Machine-learning estimates, not calculations

wurtzite GaN, complex of beryllium replacing a gallium atom and a W_Ga substitution | ML-estimated HSE06 (remark: shallow levels aren't counted) | +2/+1 charge-state transition energy above the VBM 1.7 eV
bixbyite Sc2O3, Mo_Sc-Te_O pair | surrogate HSE06 (remark: shallow levels aren't counted) | thermodynamic +7/+5 level above the valence band 0.35 eV
monoclinic HfO2, Lu on Hf's site next to interstitial N | ML-predicted HSE06 (remark: shallow levels aren't counted) | position of the -1/-2 level above the VBM 2.87 eV
zircon, ZrSiO4, As at a site normally held by Si next to a single Sc atom replacing Zr | surrogate HSE06 (remark: shallow levels aren't counted) | transition level above valence band (0/-2) 4.87 eV
rutile TiO2, Sc at a site normally held by Ti immediately neighbouring Sb at a site normally held by Ti | ML-estimated HSE06 (remark: shallow levels aren't counted) | +2/0 charge-state transition energy above the VBM 0.28 eV
InGaZnO4 in P2/m, potassium on the gallium site next to the indium vacancy, an ordered alloy | ML-estimated HSE06 (remark: shallow levels aren't counted) | ε(-3/-4) − E_V 2.28 eV
β-Si3N4, I-on-N substitution adjacent to Al on the Si sublattice | ML-estimated HSE06 (remark: shallow levels aren't counted) | +1/-1 charge-state transition energy above the VBM 4.12 eV
Hf0.5Zr0.5O2 in hafnia's polar orthorhombic form, with Hf and Zr in alternate (001) planes, single P atom replacing Zr paired with Al on the Hf sublattice at nearest-neighbour distance | ML-HSE06 (remark: shallow levels aren't counted) | -2/-4 level, VBM-referenced 5.07 eV
corundum (Al2O3), Si_Al-Li_i pair | estimated HSE06 (remark: shallow levels aren't counted) | transition level above valence band (+2/0) 6.12 eV
α-quartz SiO2 in P3221, complex of a Zn_Si substitution and a H_i interstitial | ML-HSE06 (remark: shallow levels aren't counted) | (0/-1) level measured from the valence band maximum 1.54 eV
h-BN in P63/mmc, nearest-neighbor pair of a W atom occupying a B site and P substituting for N | ML-HSE06 (remark: shallow levels aren't counted) | +3/+2 level relative to the VBM 0.82 eV
w-AlN, iodine substituting for nitrogen beside carbon on the nitrogen site | ML-HSE06 (remark: shallow levels aren't counted) | transition level above valence band (+3/+2) 0.05 eV
diamond cubic Si in Fd-3m, B_Si substitutional defect in the first coordination shell of one Sc atom in place of a host Si atom | ML-HSE06 (remark: shallow levels aren't counted) | -1/-2 level, VBM-referenced 0.83 eV
β-Ga2O3 in C2/m, one F atom in an interstitial position and the Ge_Ga substitutional defect side by side | ML-HSE06 (remark: shallow levels aren't counted) | energy of the +2/+1 transition above the valence band top 0.21 eV
bixbyite In2O3 in Ia-3, Fe on the In site next to Hf on the In site | estimated HSE06 (remark: shallow levels aren't counted) | E(+2/+1) − E_VBM 0.24 eV
2H-WSe2, substitutional gallium on the tungsten sublattice next to a rhenium atom occupying a tungsten site | estimated HSE06 (remark: shallow levels aren't counted) | thermodynamic charge transition level (-1/-2) from the valence band 0.72 eV
zinc-blende GaAs, nearest-neighbor pair of a Zr atom occupying a Ga site and Mo at a Ga site | ML-predicted HSE06 (remark: shallow levels aren't counted) | transition level above valence band (+1/0) 0.88 eV
4H-SiC in P63mc, one Sc atom in place of a host Si atom as a nearest neighbour of Ag occupying one Si site | ML-estimated HSE06 (remark: shallow levels aren't counted) | transition level above valence band (-3/-4) 2.92 eV
SiGe, ordered as zinc blende (the real alloy is random), one In atom in place of a host Si atom immediately neighbouring Mn occupying one Si site | ML-HSE06 (remark: shallow levels aren't counted) | thermodynamic charge transition level (0/-1) from the valence band 0.36 eV
fluorite CeO2, Al on Ce's site next to Zn on Ce's site | ML-predicted HSE06 (remark: shallow levels aren't counted) | -1/-3 level, VBM-referenced 1.37 eV
monoclinic ZrO2 in P21/c, V_Zr-N_i pair | estimated HSE06 (remark: shallow levels aren't counted) | -1/-2 level, VBM-referenced 2.26 eV
wurtzite ZnO in P63mc, Ge on Zn's site next to Zr on Zn's site | ML-estimated HSE06 (remark: shallow levels aren't counted) | +4/+2 ionization level above the VBM 1.47 eV
hexagonal La2O3 in P-3m1, Cu_La-Na_i complex | surrogate HSE06 (remark: shallow levels aren't counted) | +2/+1 level relative to the VBM 0.4 eV
diamond, magnesium atom occupying a carbon site paired with a copper atom at an interstitial site | surrogate HSE06 (remark: shallow levels aren't counted) | ε(0/-1) − E_V 2.34 eV